These calculated values have been blurred a little, so none is exact.

Density functional theory with approximate dielectric-dependent hybrid + SOC puts the conduction-band edge of SrSn0.5Ti0.5O3 above that of Sr0.5Ca0.5SnO3 for the Ca0.5Sr0.5SnO3/SrTi0.5Sn0.5O3 heterojunction on a (001) SrSn0.5Ti0.5O3 substrate (remark: this method failed a lab check: barrier for electrons) at 0.89 eV.
Approximate HSE06 + SOC conduction-band edge of Si0.21875Ge0.78125 above that of Ge for the Ge/Ge0.78125Si0.21875 heterojunction on a (001) Si0.3125Ge0.6875 substrate: about 0.1 eV.
In this work, the conduction-band edge of Al0.625Ga0.375As0.125P0.875 above that of In0.125Ga0.875P for the Ga0.875In0.125P/Al0.625Ga0.375As0.125P0.875 heterojunction on a (001) GaP substrate at the approximate HSE06 + SOC level is -0.31 eV.
The approximate HSE06 + SOC value of the conduction-band edge of Ge above that of GaAs0.4375P0.5625 for the GaP0.5625As0.4375/Ge heterojunction on a (110) Ge substrate (remark: this method failed a lab check: barrier for electrons) is -0.13 eV.
The conduction-band edge of MgS0.8125Se0.1875 above that of MgS0.9375Te0.0625 that approximate HSE06 + SOC assigns to the MgTe0.0625S0.9375/MgSe0.1875S0.8125 heterojunction on a (001) GaAs substrate is 0.17 eV.
